Crystal, Space group, Theory, Predicted bandgap energy [eV]
Ca2La2Si3Te5Se7, P-1, ML-HSE06, 1.61
Sc2(SO3)3, P63/m, ML-HSE06, 5.23
In2SnW3Au3, P6/mmm, ML-HSE06, 0.00
rhombohedral Zn4Se3S, R3m, ML-DD-r²SCANH with spin-orbit coupling, 2.87
triclinic C14H20I4N2O4Np, P-1, ML-HSE06, 2.64
rhombohedral SrCa3Ni8, R3m, ML-HSE06, 0.00
triclinic Pb2(HF2)(PF6)F2, P-1, ML-HSE06, 6.93
monoclinic Ra4NbAs7Se19O3, P21/c, ML-HSE06, 1.85
monoclinic Sr6Ca4Cu4Sb15Mo6, C2/m, ML-HSE06, 0.00
monoclinic Eu2Ca3H10, C2/m, ML-HSE06, 1.75
tetragonal Ga4SnSbAsSe, I-42m, ML-HSE06, 0.67
monoclinic PbLa2ThW4O14, C2/m, ML-HSE06, 0.95
tetragonal BaAg2Se2, I41/amd, ML-HSE06, 2.79
tetragonal BaSc2MgS5, I4/mcm, ML-HSE06, 2.02
ScIn(NH2)S2Cl, P21/m, ML-HSE06+D3, 2.93
monoclinic KBiSnTe3, P21/m, ML-HSE06, 1.28
cubic Ag3TeBr, Pm-3m, ML-DD-RSH-CAM with spin-orbit coupling, 1.03
monoclinic Bi3InSe6, Cm, ML-HSE06, 1.07
cubic Mg3Cr2O8, P4332, ML-HSE06, 2.16
orthorhombic Np(PO4)F, Ama2, ML-HSE06, 3.50
rhombohedral Mg8HfSi7F48, R-3, ML-HSE06, 9.68
trigonal Zr5Ga3Si2Pd5Rh5, P31m, ML-HSE06, 0.00
hexagonal RbSnIO6, P6322, ML-GW (G0W0@r²SCAN), 5.39
monoclinic Mg2Sr5B4S13, C2/c, ML-HSE06, 3.48
trigonal Si3Ge3BrCl2, P-3m1, ML-G0W0 with spin-orbit coupling, 1.65
hexagonal CaW4O12, P6/mmm, ML-HSE06, 0.00
orthorhombic Sc6CdMnO12, Pcca, ML-HSE06, 3.78
BaAcPaTe4, Cmcm, ML-HSE06, 0.00
monoclinic KYSnTeS6, P21, ML-evGW0, 2.43
tetragonal YTa2Os3, P4/mmm, ML-HSE06, 0.00
triclinic Co7NbZr8O28, P1, ML-HSE06, 2.30
Cs2Cu2P6O18·8H2O, P-1, ML-HSE06, 4.70